Estimated by a model fitted to DFT

Task: estimate the ML-estimated r²SCAN+rVV10 result for a hexagonal Tc(10-10)/rhombohedral LiPb(11-20) junction.
Answer: work of separation 2.2 J/m2